# Approximate values from a learned model for known or invented materials (not first-principles results)

Calculations on amorphous Ge31Zr2.3O66.7 with ML-r2SCAN with HSE06's shift (remark: a learned potential made the glass; this method failed a lab check) yield a predicted Tauc-plot optical bandgap of 4.98 eV.

With ML-r2SCAN with HSE06's shift, we obtain for amorphous Hf–Zr–Al–O–N (30.7 at.% Hf, 2.5 at.% Zr, 2.5 at.% Al, 52.7 at.% O and 11.6 at.% N) (remark: a learned potential made the glass; this method failed a lab check) a predicted Tauc-plot optical bandgap of 4.00 eV.

With ML-r2SCAN with HSE06's shift, we obtain for amorphous Nb15.9La14.2Ti3O66.9 (remark: a learned potential made the glass; this method failed a lab check) a predicted Tauc-plot optical bandgap of 4.53 eV.

Calculations on amorphous SbPTeS (atomic ratio Sb:P:Te:S = 14:23:43:20) with ML-r2SCAN with HSE06's shift (remark: a learned potential made the glass; this method failed a lab check) yield a predicted Tauc-plot optical bandgap of 0.82 eV.

With ML-r2SCAN with HSE06's shift, we obtain for amorphous SbTeSe (atomic ratio Sb:Te:Se = 10:25:65) (remark: a learned potential made the glass; this method failed a lab check) a predicted Tauc-plot optical bandgap of 0.89 eV.

Calculations on amorphous Ta20.8Te7.5Al1.8O69.8 with ML-r2SCAN with HSE06's shift (remark: a learned potential made the glass; this method failed a lab check) yield a predicted Tauc-plot optical bandgap of 4.30 eV.

With ML-r2SCAN with HSE06's shift, we obtain for amorphous B17.8Si17Li3O62.2 (remark: a learned potential made the glass; this method failed a lab check) a predicted Tauc-plot optical bandgap of 7.92 eV.

With ML-r2SCAN with HSE06's shift, we obtain for amorphous Sb78Ca22 oxide (remark: a learned potential made the glass; this method failed a lab check) a predicted Tauc-plot optical bandgap of 3.17 eV.

With ML-r2SCAN with HSE06's shift, we obtain for amorphous Sn18.2Al18.2O63.6 (remark: a learned potential made the glass; this method failed a lab check) a predicted Tauc-plot optical bandgap of 3.10 eV.

With ML-r2SCAN with HSE06's shift, we obtain for amorphous Ge15Se51Te34 (remark: a learned potential made the glass; this method failed a lab check) a predicted Tauc-plot optical bandgap of 1.04 eV.

With ML-r2SCAN with HSE06's shift, we obtain for amorphous Hf19.6Sc9.6Al4.3Ti2.1O64.3 (remark: a learned potential made the glass; this method failed a lab check) a predicted Tauc-plot optical bandgap of 4.58 eV.

Calculations on amorphous Hf14.1P11.6Ta4.9O69.4 with ML-r2SCAN with HSE06's shift (remark: a learned potential made the glass; this method failed a lab check) yield a predicted Tauc-plot optical bandgap of 5.32 eV.

With ML-r2SCAN with HSE06's shift, we obtain for amorphous Al61Zr39 oxide (remark: a learned potential made the glass; this method failed a lab check) a predicted Tauc-plot optical bandgap of 5.44 eV.

Calculations on amorphous Zn14Se86 with ML-r2SCAN with HSE06's shift (remark: a learned potential made the glass; this method failed a lab check) yield a predicted Tauc-plot optical bandgap of 1.37 eV.

Calculations on amorphous Si23.5La7.5P3.1O65.9 with ML-r2SCAN with HSE06's shift (remark: a learned potential made the glass; this method failed a lab check) yield a predicted Tauc-plot optical bandgap of 6.66 eV.

Calculations on amorphous Si46S19Sb6Se29 with ML-r2SCAN with HSE06's shift (remark: a learned potential made the glass; this method failed a lab check) yield a predicted Tauc-plot optical bandgap of 1.82 eV.

Calculations on amorphous Ge40Ga12S48 with ML-r2SCAN with HSE06's shift (remark: a learned potential made the glass; this method failed a lab check) yield a predicted Tauc-plot optical bandgap of 0.90 eV.

Calculations on S63Te15As14Se8 glass with ML-r2SCAN with HSE06's shift (remark: a learned potential made the glass; this method failed a lab check) yield a predicted Tauc-plot optical bandgap of 1.45 eV.

With ML-r2SCAN with HSE06's shift, we obtain for amorphous Sn23.4Ge3.6W3.6Al1.9O67.5 (remark: a learned potential made the glass; this method failed a lab check) a predicted Tauc-plot optical bandgap of 3.06 eV.

With ML-r2SCAN with HSE06's shift, we obtain for amorphous Zr–Al–Sn–O–N (28.4 at.% Zr, 10.4 at.% Al, 1.2 at.% Sn, 30 at.% O and 30 at.% N) (remark: a learned potential made the glass; this method failed a lab check) a predicted Tauc-plot optical bandgap of 3.15 eV.

Calculations on amorphous Al25.3Si7.2Hf3.8La1.5O62.2 with ML-r2SCAN with HSE06's shift (remark: a learned potential made the glass; this method failed a lab check) yield a predicted Tauc-plot optical bandgap of 6.26 eV.

Calculations on amorphous TlGeTe (atomic ratio Tl:Ge:Te = 4:10:86) with ML-r2SCAN with HSE06's shift (remark: a learned potential made the glass; this method failed a lab check) yield a predicted Tauc-plot optical bandgap of 0.51 eV.

With ML-r2SCAN with HSE06's shift, we obtain for amorphous Hf13.9W11.8La4.5O69.8 (remark: a learned potential made the glass; this method failed a lab check) a predicted Tauc-plot optical bandgap of 4.28 eV.

With ML-r2SCAN with HSE06's shift, we obtain for amorphous Al31.6Bi8.4O60 (remark: a learned potential made the glass; this method failed a lab check) a predicted Tauc-plot optical bandgap of 4.23 eV.